ML-r²SCAN predicts that Tc in the Cu matrix (T = 550 K) has a free energy of segregation to grain boundaries of -0.30 eV. ML-r²SCAN predicts that In in Cu at 600 K has a free energy of segregation to grain boundaries of -0.55 eV. ML-r²SCAN predicts that P in the Pd matrix (T = 650 K) has a free energy of segregation to grain boundaries of -1.28 eV. ML-r²SCAN predicts that B in Ir at 550 K has a free energy of segregation to grain boundaries of -1.68 eV. ML-r²SCAN gives O in the Al matrix (T = 750 K) a free energy of segregation to grain boundaries of -0.30 eV. ML-r²SCAN predicts that Ti in the Ru matrix (T = 550 K) has a free energy of segregation to grain boundaries of -0.28 eV. ML-r²SCAN gives Cr in the Pt matrix (T = 400 K) a free energy of segregation to grain boundaries of 0.05 eV. ML-r²SCAN gives C solute in hcp Co at 550 K a free energy of segregation to grain boundaries of -0.56 eV. ML-r²SCAN gives As in the Cu matrix (T = 500 K) a free energy of segregation to grain boundaries of -0.62 eV. ML-r²SCAN gives Os in the Ta matrix (T = 850 K) a free energy of segregation to grain boundaries of -0.36 eV. ML-r²SCAN gives Rh in the Ni matrix (T = 550 K) a free energy of segregation to grain boundaries of -0.25 eV. ML-r²SCAN predicts that F in the Ir matrix (T = 600 K) has a free energy of segregation to grain boundaries of -1.54 eV. ML-r²SCAN predicts that Sn in the Cu matrix (T = 400 K) has a free energy of segregation to grain boundaries of -0.63 eV. ML-r²SCAN predicts that V in the Al matrix (T = 600 K) has a free energy of segregation to grain boundaries of -0.22 eV. ML-r²SCAN gives Ir in the Pd matrix (T = 700 K) a free energy of segregation to grain boundaries of -0.13 eV. ML-r²SCAN gives I in the Ni matrix (T = 600 K) a free energy of segregation to grain boundaries of -1.33 eV. ML-r²SCAN gives Mn in the Pt matrix (T = 750 K) a free energy of segregation to grain boundaries of 0.09 eV. ML-r²SCAN gives Bi in Co at 600 K a free energy of segregation to grain boundaries of -1.06 eV. ML-r²SCAN gives In solute in hcp Co at 550 K a free energy of segregation to grain boundaries of -0.59 eV. ML-r²SCAN predicts that In in the Co matrix (T = 550 K) has a free energy of segregation to grain boundaries of -0.68 eV. ML-r²SCAN predicts that Ta in the Al matrix (T = 750 K) has a free energy of segregation to grain boundaries of -0.31 eV. ML-r²SCAN predicts that Re in the Ti matrix (T = 550 K) has a free energy of segregation to grain boundaries of -0.44 eV. ML-r²SCAN gives Mg in Cu at 900 K a free energy of segregation to grain boundaries of -0.44 eV. ML-r²SCAN predicts that Hg in the Ag matrix (T = 750 K) has a free energy of segregation to grain boundaries of -0.13 eV. ML-r²SCAN predicts that Hg solute in hcp Co at 700 K has a free energy of segregation to grain boundaries of -0.63 eV. ML-r²SCAN gives Ir in Ru at 650 K a free energy of segregation to grain boundaries of -0.16 eV. ML-r²SCAN gives F in the Ni matrix (T = 800 K) a free energy of segregation to grain boundaries of -1.42 eV. ML-r²SCAN predicts that Al in the Ru matrix (T = 450 K) has a free energy of segregation to grain boundaries of -0.37 eV. ML-r²SCAN predicts that Li in Cu at 450 K has a free energy of segregation to grain boundaries of -0.26 eV. ML-r²SCAN gives I in the Ta matrix (T = 750 K) a free energy of segregation to grain boundaries of -1.22 eV. ML-r²SCAN predicts that Rh in the Cu matrix (T = 650 K) has a free energy of segregation to grain boundaries of -0.13 eV. ML-r²SCAN gives Ru in the Au matrix (T = 450 K) a free energy of segregation to grain boundaries of -0.10 eV.